Rough figures, taken from calculations and perturbed at random.

In the approximate r²SCAN+rVV10 with HSE06 band edges description of the cubic BaMoO3(100)/trigonal Te(10-10) interface (remark: this method failed a lab check: a barrier's change between two metals on one substrate), the p-type SBH is 0.0 eV.
Within the approximate hybrid DFT (HSE06) approximation, the pairing energy (neutral defects, energy cost of separating the pair) for a Zn-vacancy complex (ZnSi–VSi) in c-silicon takes the value 2.41 eV.
The approximate r²SCAN+rVV10 prediction for the W_sep of SrO(001) (rock salt structure) with a Pt3Sn(111) overlayer (remark: this method failed a lab check: a work of adhesion's change between two substrates) is 1.14 J m⁻².
Q: What is the approximate r²SCAN+rVV10 W_sep for SiO2(110) (I-42d)/monoclinic Gd3BiO3(001)? A: 1.6 J m⁻².
